ML estimates for real and hypothetical materials.

Compound  Symmetry  System  Functional  Formation energy [eV]
PdHf6N4  P-3m1, No. 164  V_N^×, N-rich  ML-DFT (r2SCAN)  3.71
CuRhZrS4  P4122  neutral Rh vacancy, Rh-rich  ML-DFT (r2SCAN)  3.30
Ni5Al2O8  Immm, No. 71  V_Al^×, Al-rich  ML-r2SCAN+U  10.32
Th9Sc8Te3S6  Cmcm, No. 63  V_Te^×, Te-rich  ML-DFT (r2SCAN)  3.92
Pb3ZrO5  I4mm, No. 107  V_O^×, O-rich  ML-DFT (r2SCAN)  4.11
chromium(III) arsenate  Cmcm, No. 63  V_Cr^×, Cr-rich  ML-r2SCAN+U  9.05
Zr4BN  C2/m, No. 12  V_B^×, B-rich  ML-DFT (r2SCAN)  2.07
Tl2Mg2Mo3O12  C2/c  neutral O vacancy, O-rich  ML-DFT (r2SCAN)  4.79
BaSiC  F-43m, No. 216  V_C^×, C-rich  ML-DFT (r2SCAN)  0.53
Zr2GeSi  P4/mnc  neutral Zr vacancy, Zr-rich  ML-DFT (r2SCAN)  3.46
YSc2Fe  Pnma  neutral Y vacancy, Y-rich  ML-DFT (r2SCAN)  2.32
NaTaP2O6(P2O7)  P2_12_12_1, No. 19  V_P^×, P-rich  ML-DFT (r2SCAN)  10.94